# Predictions of a model fitted to DFT for known or invented materials (not calculations)

Q: What does ML-r2SCAN give for GaAu4Zn6 in P-6m2?
A: The speed of longitudinal sound waves is 3.33 km s⁻¹.

Task: estimate the ML-r2SCAN result for Sr2BeCuF8 in P-1.
Answer: speed of longitudinal sound waves 4.67 km s⁻¹

Task: estimate the ML-r2SCAN result for BiGa6 in Fm-3m.
Answer: speed of longitudinal sound waves 3.13 km s⁻¹

Q: What does ML-r2SCAN give for Zr5Zn2C3 in I4/mmm?
A: The speed of longitudinal sound waves is 6.30 km s⁻¹.

Task: estimate the ML-r2SCAN result for MgCrRh4Ga2 in P4/mmm.
Answer: speed of longitudinal sound waves 5.77 km s⁻¹

Q: What does ML-r²SCAN+U give for Ni2Fe3B(PO4)6 in R3?
A: The speed of longitudinal sound waves is 7.24 km s⁻¹.

Q: What does ML-r2SCAN give for Dy2Fe6Co6P7 in Pbam?
A: The speed of longitudinal sound waves is 6.20 km s⁻¹.

Q: What does ML-r2SCAN give for Al2HfSe4 in Imma?
A: The speed of longitudinal sound waves is 4.20 km s⁻¹.

Q: What does ML-r2SCAN give for Ca2PtTe in P3m1?
A: The speed of longitudinal sound waves is 3.37 km s⁻¹.

Q: What does ML-r²SCAN+rVV10 give for K2ScInTe4 in P2/m?
A: The speed of longitudinal sound waves is 3.45 km s⁻¹.

Q: What does ML-r²SCAN+rVV10 give for ScUTe in Pnma?
A: The speed of longitudinal sound waves is 3.84 km s⁻¹.

Q: What does ML-r2SCAN give for La2CuAl3 in P63/mmc?
A: The speed of longitudinal sound waves is 4.81 km s⁻¹.